Estimates, from a fitted model

Columns: ML-estimated Young's modulus E [GPa]; ML-estimated formation enthalpy [eV per atom]; ML-estimated rigidity modulus [GPa]; ML-estimated highest phonon frequency [cm⁻¹]
Yb3Sn2, 65 -0.76 25.9 160
Dy<sub>1.8</sub>Ni<sub>2</sub>Pb<sub>1.2</sub>, 93 -0.51 34.3 200
Cd<sub>3</sub>InN (space group Pm-3m), 74 0.19 28.9 300
Ba<sub>0.92</sub>Ni<sub>4</sub>Sb<sub>5.5</sub>Sn<sub>6.5</sub>, 111 -0.32 43.6 200
Eu<sub>3</sub>Ge<sub>2</sub>S<sub>7</sub>, 56 -1.52 21.7 400
Co1.8Ni2.2, 221 -0.03 84 280
ErH2NO5, 63 -1.55 23.7 3100
Dy<sub>0.66</sub>Tb<sub>0.34</sub>, 58 -0.06 23.2 130
Ti<sub>0.36</sub>Ta<sub>0.43</sub>V<sub>0.21</sub>C<sub>0.2</sub>N<sub>0.8</sub>, 434 -1.31 178 700
Yb<sub>14</sub>Si<sub>19</sub>, 119 -0.67 48.1 400
Al0.8Co6.32W0.8272Ta0.0528, 263 -0.09 100 310
Rb<sub>4.98</sub>Na<sub>0.02</sub>ReO<sub>6</sub>, 38.6 -1.82 14.4 710
SrDy<sub>2</sub>Fe<sub>2</sub>O<sub>7</sub> (space group I4/mmm), 193 -2.93 76 680
Ta<sub>1.5</sub>Mn<sub>1.5</sub>, 298 -0.17 119 250
Ti<sub>0.96</sub>In<sub>0.04</sub>, 120 -0.05 46.0 250
AlP<sub>4</sub>N<sub>3</sub>, 163 -0.37 65 870